Neural-network predictions (not calculations):

ML-r²SCAN predicts that a (0001) slab of trigonal Zr2TaMo9C8 (P-3m1) has a surface formation energy of 2.6 J m⁻².
ML-r²SCAN+rVV10 predicts that P2O5-Ga2O3-Bi2O3 glass (molar ratio 50:28:22) (remark: a learned potential made the glass) has a Young modulus of 53 GPa.
ML-r²SCAN with hybrid band edges gives the GaN/amorphous Pr0.8Er0.2O1.5 interface (remark: a learned potential made the glass; this method failed a lab check; 4f levels left out) a CBO (barrier for electrons) of 1.4 eV.
ML-r²SCAN+rVV10 predicts that TaSbF10 (P-1) has a conduction-band effective mass of 3 m_0.